crystal; space group; system; theory; result
Cu2Cd3Br8; C2/m; -; ML-r2SCAN+rVV10; estimated lowest direct bandgap 1.61 eV
Li3Y24CuS32; Cmcm; -; ML-r²SCAN; minimum reflectance of the dip 8.7 %
TaV3Fe6; P3m1; -; ML-r²SCAN; interband imaginary permittivity ε″ at 1.25 eV 40.0
Ca3Ga2Ge4; C2/m; -; ML-r²SCAN; vt 2.62 km s⁻¹
Cs8GeSb4; Fd-3m; -; ML-r2SCAN+rVV10 and r2SCAN; electron polaron binding energy Ep 11 meV
YAlMgAg; P6_3/m; -; ML-r²SCAN; ħω_p,min 3.10 eV
R-3m KErS2(10-14)/F-43m gallium antimonide (111)B, lattice match 3; -; -; ML-r2SCAN+rVV10; shortest film–substrate distance 2.35 angstrom
CsCeSnO4; P2_1; -; ML-r2SCAN+rVV10; density of states effective mass for electrons 0.49 m₀
Ag4SbS3; I4/mmm; -; ML-r²SCAN; ε2 at 633 nm 7.2
LaMnInS3; Pnma; neutral sulfur monovacancy (V_S); ML-r²SCAN; total magnetic moment change ΔM upon vacancy formation 0.006 μB
Ca9O2F14; P-3; calculated at 300 K; ML-r²SCAN; constant-volume heat capacity 2.54 MJ/(m³ K)
CsNa2Ag2HSe3; I4/mmm; -; ML-r2SCAN shifted to the HSE06 gap; c-axis refractive index at 589 nm 2.49